monoclinic InTaN2 (space group Cc) by ML-DD-RSH-CAM with spin-orbit coupling -> predicted band gap 0.51 eV
orthorhombic zirconium mononitride (ZrN) (space group Pnma) by ML-HSE06 -> predicted band gap 0.00 eV
monoclinic Cs2NpO2(SeO4)2 (space group P21/c) by ML-HSE06 -> predicted band gap 3.88 eV
tetragonal Na2MgSnS4 (space group I-4) by ML-HSE06 -> predicted band gap 3.57 eV
hexagonal NaSiAsTe (space group P63mc) by ML-HSE06 -> predicted band gap 1.28 eV
triclinic Bi12TeMo5O24 (space group P1) by ML-HSE06 -> predicted band gap 0.92 eV
monoclinic Na2CaZn(PO4)2 (space group P21/c) by ML-HSE06 -> predicted band gap 6.27 eV
rhombohedral Ni7Hf(BO3)6 (space group R-3) by ML-HSE06 -> predicted band gap 5.14 eV
GaB15As8P8 (space group C2) by ML-HSE06 -> predicted band gap 1.62 eV
tetragonal K4SrP5O15Cl (space group P4) by ML-HSE06 -> predicted band gap 6.99 eV
BaSnSb2S6 (space group R-3) by ML-HSE06 -> predicted band gap 1.78 eV
triclinic Y2Si4N7 (space group P1) by ML-HSE06 -> predicted band gap 1.95 eV
Rb2PtSe2 (space group Pbam) by ML-HSE06 -> predicted band gap 2.04 eV
tetragonal Sc2MoO6 (space group P42/mnm) by ML-HSE06 -> predicted band gap 3.09 eV
orthorhombic Ti5Bi (space group Cmcm) by ML-HSEsol -> predicted band gap 0.00 eV
monoclinic Ba2ZrSe4 (space group P21/m) by ML-HSE06 -> predicted band gap 2.92 eV
monoclinic CuTl2GeS3 (space group C2/m) by ML-HSE06 -> predicted band gap 1.34 eV
orthorhombic CuGaNOF6 (space group Ima2) by ML-HSE06 -> predicted band gap 4.02 eV
orthorhombic Rb4Na2GdSc2Cl15 (space group Pnma) by ML-HSE06 -> predicted band gap 5.51 eV
TeF2 (space group Pnn2) by ML-HSE06 -> predicted band gap 0.94 eV
TiSnO4 (space group Pnc2) by ML-HSE06 -> predicted band gap 4.29 eV
monoclinic C6H8Cl2N4O8 (space group P21/c) by ML-HSE06 -> predicted band gap 5.02 eV
monoclinic Cs2Hg2MgSe3S (space group C2/m) by ML-HSE06 -> predicted band gap 2.47 eV
orthorhombic AcScO3 (space group Imma) by ML-HSE06 -> predicted band gap 5.69 eV
tetragonal SrCaZn2O4 (space group I-42m) by ML-HSE06 -> predicted band gap 3.36 eV
orthorhombic HoTaF8 (space group Cccm) by ML-HSE06 (remark: 4f levels left out) -> predicted band gap 7.28 eV
CoGaF6 (space group P41212) by ML-HSE06 -> predicted band gap 4.17 eV
monoclinic Sr6ZnRu2O12 (space group C2/m) by ML-HSE06 -> predicted band gap 2.59 eV
cubic PtSiGe (space group F-43m) by ML-HSE06 -> predicted band gap 0.00 eV
hexagonal Na6HfPd2Cl19 (space group P63mc) by ML-HSE06 -> predicted band gap 0.11 eV
triclinic BaLa3Y2InHfO12 (space group P1) by ML-HSE06 -> predicted band gap 5.74 eV
tetragonal Cu2AsS4 (space group I-42m) by ML-HSE06 -> predicted band gap 0.00 eV